Machine-learning estimates, not calculations

compound & functional & remark & work of separation W_sep [J/m^2] \\
\hline
TiS3(001)/Bi2O2Se(103) interface & surrogate r2SCAN+rVV10 & - & 0.35 \\
hexagonal C(0001)/TiGe2(111) interface & surrogate r2SCAN+rVV10 & - & 0.43 \\
Mg(10-10)/MoP(10-10) interface & surrogate r2SCAN+rVV10 & - & 2.2 \\
HoTl(110)/WB(001) interface & surrogate r2SCAN+rVV10 & - & 2.95 \\
ZrH2(101)/Ti2AlN(0001) interface & surrogate r2SCAN+rVV10 & - & 3.28 \\
YAg(110)/Lu2WO6(100) interface & surrogate r2SCAN+rVV10 & this method failed a lab check: work of separation & 1.82 \\
Sr(001)/Ta-terminated Ta2N(0001) stack & surrogate r2SCAN+rVV10 & this method has passed no lab check, and failed one on pairs that react & 1.85 \\
Pt3Te4(0001)/t-HfO2(001) interface & surrogate r2SCAN+rVV10 & this method failed a lab check: work of separation & 0.44 \\